{"formula": "a-InSe (atomic ratio In:Se = 48:52)", "xc": "ML-r2SCAN+rVV10", "remark": "a learned potential made the glass", "Young's modulus [GPa]": 37.9}
{"formula": "Li4Ge2Te5", "sg": "P-1", "case": "(100) surface", "xc": "ML-r2SCAN+rVV10", "ionization potential [eV]": 5.01}
{"formula": "Ba₄Pt₃O₁₀", "sg": "P2₁/c, No. 14", "xc": "ML-hybrid DFT (HSE06)", "predicted band gap [eV]": 2.94}
{"formula": "Cd₃BeTe₄", "sg": "I4̄2m, No. 121", "case": "I atom occupying a Te lattice site", "xc": "ML-hybrid DFT (HSE06)", "remark": "further charges may be stable", "transition level above valence band (+1/0) [eV]": 2.06}
{"formula": "Cs₂RbVTe₃Se", "sg": "Pmn2₁, No. 31", "xc": "ML-r2SCAN+rVV10", "hole mass [m_e]": 1.48}
{"formula": "Os3As2S4", "sg": "P21", "case": "(110) surface", "xc": "ML-r2SCAN+rVV10", "ionization potential [eV]": 4.97}
{"formula": "junction between aluminum arsenide and In₀.₄₃₇₅Al₀.₂₅Ga₀.₃₁₂₅As₀.₄₃₇₅Sb₀.₅₆₂₅, (110) orientation, at the in-plane lattice constant of GaAs", "xc": "ML-HSE06 with spin–orbit coupling", "remark": "this method failed a lab check", "electron barrier from the first layer into the second [eV]": -0.20}
{"formula": "AuZn5Sr8", "sg": "P-42m", "case": "neutral Sr vacancy, Sr-rich", "xc": "ML-r2SCAN+rVV10", "defect formation energy [eV]": 1.23}
{"formula": "TiRuO₄", "sg": "Cmmm, No. 65", "case": "(010) face", "xc": "ML-RPBE", "adsorption energy of OH by RPBE [eV]": 0.52}
{"formula": "YSc2SnB", "sg": "P4/mmm", "case": "(110) surface", "xc": "ML-DFT (r2SCAN)", "surface energy [J/m²]": 1.49}
{"formula": "Cs₃Mo₂I₉", "sg": "P6₃/mmc, No. 194", "xc": "ML-r2SCAN+U+rVV10", "predicted band gap [eV]": 2.40}
{"formula": "a-Ta–Ti–Zr–Hf–O (15.7 at.% Ta, 7.7 at.% Ti, 4.6 at.% Zr, 2.8 at.% Hf and 69.3 at.% O)", "xc": "ML-DFT (r2SCAN)", "remark": "a learned potential made the glass", "static dielectric constant": 21.3}
{"formula": "2L-Pb₂TaSe₄", "xc": "ML-r2SCAN+rVV10", "remark": "this method failed a lab check", "work of separation [J/m²]": 0.353}
{"formula": "antimony (0001) on a Sr-ended strontium zirconate (101) substrate", "xc": "ML-r2SCAN+rVV10", "remark": "this method failed a lab check", "work of separation [J/m²]": 0.36}
{"formula": "ScAlY metallic glass (atomic ratio Sc:Al:Y = 54:39:7)", "xc": "ML-DFT (r2SCAN)", "remark": "a learned potential made the glass", "formation energy [eV/atom]": -0.24}
{"formula": "Li₅V₃O₈", "sg": "C2/m, No. 12", "xc": "ML-DFT (r2SCAN)", "electronic permittivity": 5.66}
{"formula": "amorphous Zn67Si26Hf7 oxide", "xc": "ML-r2SCAN+rVV10", "remark": "a learned potential made the glass", "Young's modulus [GPa]": 89}
{"formula": "LiNiPO4", "sg": "Imma", "case": "(001) surface, from the bulk band edges", "xc": "ML-r2SCAN+U", "ionization potential [eV]": 8.00}
{"formula": "MgTiTa₂Mo₂O₁₂", "sg": "Cmmm, No. 65", "case": "(010) face", "xc": "ML-r2SCAN+rVV10", "work function [eV]": 4.83}
{"formula": "CsS₂AtO₈", "sg": "C2/m, No. 12", "xc": "ML-DFT (r2SCAN)", "shear modulus [GPa]": 9.0}
{"formula": "RhSi2P3", "sg": "Imm2", "xc": "ML-DFT (r2SCAN)", "predicted band gap [eV]": 0.00}
{"formula": "ThPdSiO", "sg": "P4/nmm, No. 129", "case": "(001) face", "xc": "ML-DFT (r2SCAN)", "surface energy [J/m²]": 1.37}
{"formula": "lead (111) on a magnesium carbonate (101̄4) substrate", "xc": "ML-r2SCAN+rVV10", "remark": "this method failed a lab check", "work of separation [J/m²]": 0.30}
{"formula": "crystalline Mo₃WC₄ on an amorphous silica substrate", "xc": "ML-DFT (r2SCAN)", "remark": "a learned potential made the glass", "unrelaxed work of separation [J/m²]": 0.50}
{"formula": "Ag3Mg2Sn3", "sg": "Immm", "xc": "ML-r2SCAN+rVV10", "bulk modulus [GPa]": 68}
{"formula": "a-Ge–B–Hf–O (15.2 at.% Ge, 12.8 at.% B, 7.4 at.% Hf and 64.5 at.% O)", "xc": "ML-DFT (r2SCAN)", "remark": "a learned potential made the glass", "static dielectric constant": 7.28}
{"formula": "Zr₆ZnBi₂", "sg": "P6̄2m, No. 189", "xc": "ML-DFT (r2SCAN)", "bulk modulus [GPa]": 107}
{"formula": "Ti₂MnRh₂CuGe₂", "sg": "P4̄m2, No. 115", "xc": "ML-DFT (r2SCAN)", "resistivity at 300 K [μΩ cm]": 63}
{"formula": "Sr₃InGa₈P₉", "sg": "C2/c, No. 15", "xc": "ML-r2SCAN+rVV10", "mean electron mass [electron masses]": 0.41}
{"formula": "RbNaZrO3", "sg": "C2/c", "case": "(001) surface, from the bulk band edges", "xc": "ML-hybrid DFT (HSE06)", "ionization potential [eV]": 5.64}
{"formula": "CuAl3Sb2Te2", "sg": "P-4m2", "xc": "ML-DFT (r2SCAN)", "mean lattice thermal conductivity with one isotope of each element at 300 K by the Boltzmann equation in r2SCAN [W/(m K)]": 15.4}
{"formula": "KSc₂F₇", "sg": "Cmmm, No. 65", "case": "one potassium and one scandium atom with their lattice sites swapped, charge: 0", "xc": "ML-DFT (r2SCAN)", "energy to exchange two nearby atoms [eV]": 2.84}